Machine-learning estimates, not calculations

## monoclinic ZrO2, Ba_Zr substitutional defect as a nearest neighbour of one Nb atom in place of a host Zr atom
ML-predicted HSE06 results
charge-conserving binding energy for Ba_Zr(0) + Nb_Zr(+1) → Ba_Zr–Nb_Zr(+1): 0.32 eV

## sapphire (Al2O3), complex of a Be_Al substitution and a Ni atom at an interstitial site
ML-HSE06 results
binding energy for E_F pinned at the conduction band's bottom: 0.29 eV

## monoclinic HfO2 in P21/c, nearest-neighbor pair of silicon replacing a hafnium atom and phosphorus replacing an oxygen atom
ML-predicted HSE06 results
binding energy associated with P_O(-1) + Si_Hf(-2) → P_O–Si_Hf(-3): 0.36 eV

## α-quartz SiO2 in P3221, Se_O substitution beside Nb at a Si site
estimated HSE06 results
stabilization energy of the pair in Nb_Si(-1) + Se_O(0) → Nb_Si–Se_O(-1): 1.12 eV

## wurtzite GaN in P63mc, Ga monovacancy and interstitial K on neighbouring sites
ML-estimated HSE06 results
binding energy (positive if they attract) (v_Ga(-2) + K_i(+1) → v_Ga–K_i(-1)): 2.56 eV

## silicon, P on Si's site next to interstitial Fe
ML-estimated HSE06 results
association energy for P_Si(+1) + Fe_i(+1) → P_Si–Fe_i(+2): -0.47 eV

## 4H-SiC, nearest-neighbour configuration of Mg substituting for Si and F occupying one C site
ML-estimated HSE06 results
binding energy in the neutral charge state: 5.74 eV

## beta-Ga2O3, Mg_Ga-N_i complex
ML-HSE06 results
energy released by the reaction Mg_Ga(-1) + N_i(+1) → Mg_Ga–N_i(0): 0.79 eV